At the ML-r2SCAN+rVV10 level, SnGe3S4 in Pmn21 shows an effective mass of electrons along the crystallographic c axis of 0.65 mₑ.
According to ML-r2SCAN+rVV10, Ag12Ga2Cd3I20 in P-6m2 has an average elastic wave velocity vm of 1.27 km/s.
At the ML-r2SCAN+U+rVV10 shifted to the HSE06 gap level, Co4Sr3BaF16 in Cmc2_1 shows an Abbe number (νd) of 79.
At the ML-DFT-r2SCAN level, SnRu5Zr4 in P4/mmm shows an elastic constant C11 of 354 GPa.
At the ML-DFT-r2SCAN level, potassium chromate (K2CrO4) in Cmcm shows a ⟨ωph⟩ of 338 cm^-1.
At the ML-r2SCAN shifted to the HSE06 gap level, Hg2SrRb3F9 in P-3m1 shows a lowest photon energy with direct absorption coefficient α_dir ≥ 1 μm⁻¹ of 4.84 eV.
At the ML-DFT-r2SCAN level, Ba3Zn7Fe31Pd in P-4m2 shows an interband ε2 at 0.5 eV of 89.
According to ML-r2SCAN+rVV10, the (110) facet of C20H12Zn3N14S6 in P-1 has a direction-averaged surface stress (tensile positive) of 0.04 N/m.
At the ML-DFT-r2SCAN level, Ba3YAl8 in R3m shows a reflectance at a wavelength of 633 nm of 58.7 %.
At the ML-DFT-r2SCAN level, InTi3C2 MAX phase shows a R at the reflectance dip of 44.6 %.
At the ML-DFT-r2SCAN level, Pd2NiFe2TiO24 in P2/m shows a ρ_calc of 3.61 g/cm³.
According to ML-r2SCAN+rVV10, NbAu2Po6 in P-31m has an average interband ε₂ between 800 and 2500 nm of 45.7.
At the ML-DFT-r2SCAN level, RhTi6Ge2 in R3m shows a reflectance at a wavelength of 450 nm of 50.4 %.
At the ML-r2SCAN+rVV10 with HSE06 band edges level, rhombohedral PdCoO2(0001) deposited on cubic RbI(100), lattice match 2 (remark: this method failed a lab check) shows a Schottky barrier Φp of 3.66 eV.
At the ML-DFT-r2SCAN level, Sc3Zr2Rh2 in C2/m shows an elastic constant C12 of 75 GPa.
According to ML-DFT-r2SCAN, Sr2Pd4AgSi3 in P-4m2 has a longitudinal wave speed cL of 4.44 km/s.
According to ML-DFT-r2SCAN, SrIn3Zn2 in Immm has a lightness (L*) of 87.1.
At the ML-DFT-r2SCAN level, Nb4Cu5 in P42/nmc shows a normalized volume derivative of the magnetic moment, (V/M)(dM/dV) of 3.70.
According to ML-r2SCAN+U+rVV10, EuScInBr6 in P-31c has a mean atomic volume of 34.7 A^3/atom.
According to ML-DFT-r2SCAN, magnesium germanium nitride (MgGeN2) in Pna2_1 has a largest squared thickness coupling factor of 5.97 %.
According to ML-DFT-r2SCAN, SnAu2Ca2 in C2/c has an ωp,max of 3.20 eV.
According to ML-DFT-r2SCAN, Pd2YCaSi4 in Amm2 has a (ρλ)_max (worst transport axis) of 30.0 ×10⁻¹⁶ Ω m².
According to ML-r2SCAN+rVV10, Si4Ge2H15N3 in P2_1/c has a mean atomic volume of 11.9 A^3/atom.
According to ML-DFT-r2SCAN, CuY2Au6 in C2/m has an unscreened Drude plasma frequency ħω_p of 4.50 eV.